Predictions of a model fitted to DFT for real and hypothetical materials.

Calculations on FeC4N6 (010) in #58 (from the bulk band edges) with ML-r2SCAN yield an ionization energy of 6.14 eV. Calculations on the (100) surface of RaAgSeF in P4/nmm (from the bulk band edges) with ML-HSE06 yield an ionization energy of 4.40 eV. Calculations on Ba2OsH6 (100) in #225 (from the bulk band edges) with ML-HSE06 yield an ionization energy of 4.05 eV. With ML-HSE06, we obtain for the (013) surface of NaTlS in Pnma (from the bulk band edges) an ionization energy of 4.10 eV. Calculations on indium sulphide (114) in #141 (from the bulk band edges) with ML-r2SCAN yield an ionization energy of 6.46 eV. With ML-r2SCAN+rVV10, we obtain for Nd2SeS2 (100) in #109 (from the bulk band edges) (remark: 4f levels left out) an ionization energy of 5.24 eV. With ML-HSE06, we obtain for CaNi(HfO3)2 (01-12) in #148 (from the bulk band edges) an ionization energy of 6.45 eV. With ML-HSE06, we obtain for the (102) surface of C18H26Lu2N2O20 in C2 (from the bulk band edges) an ionization energy of 7.69 eV. Calculations on Sr3ZrO5 (30-31) in #187 (from the bulk band edges) with ML-r2SCAN yield an ionization energy of 3.63 eV. Calculations on bismuth orthoniobate (112) in #88 (from the bulk band edges) with ML-HSE06 yield an ionization energy of 7.68 eV. With ML-HSE06, we obtain for Bi3OS2I3 (11-22) in #157 (from the bulk band edges) an ionization energy of 6.20 eV. Calculations on Al2Cu2SnPoSe7 (001) in #121 (from the bulk band edges) with ML-r2SCAN yield an ionization energy of 5.13 eV. With ML-r2SCAN+U, we obtain for NaLiVAgO4 (10-1) in #4 (from the bulk band edges) an ionization energy of 5.62 eV. Calculations on the (20-1) surface of NiCr2S4 in C2/m (from the bulk band edges) with ML-r2SCAN yield an ionization energy of 5.67 eV. Calculations on the (0001) surface of Li4CdO3 in R-3m (from the bulk band edges) with ML-r2SCAN yield an ionization energy of 3.88 eV. Calculations on K4NiF6 (10-11) in #167 (from the bulk band edges) with ML-r2SCAN+U yield an ionization energy of 5.48 eV. With ML-HSE06, we obtain for lithium tetrabromogallate (11-3) in #14 (from the bulk band edges) an ionization energy of 7.95 eV. Calculations on rubidium hexafluorophosphate (14-50) in #148 (from the bulk band edges) with ML-HSE06 yield an ionization energy of 10.71 eV. With ML-r2SCAN+rVV10, we obtain for the (010) surface of Rb3Mg2Al4Cd3As7 in P-1 (from the bulk band edges) an ionization energy of 3.35 eV. With ML-HSE06, we obtain for SrLa8MgSi6O26 (0001) in #143 (from the bulk band edges) an ionization energy of 5.96 eV. With ML-HSE06, we obtain for C8H8CoY4O2S2 (010) in #14 (from the bulk band edges) an ionization energy of 5.04 eV. Calculations on the (001) surface of Ba2CBi in C2 (from the bulk band edges) with ML-HSE06 yield an ionization energy of 2.53 eV. Calculations on tribarium diphosphide (001) in #122 (from the bulk band edges) with ML-r2SCAN+rVV10 yield an ionization energy of 2.86 eV. With ML-r2SCAN+rVV10, we obtain for CsTbS2 (0001) in #166 (from the bulk band edges) (remark: 4f levels left out) an ionization energy of 1.94 eV.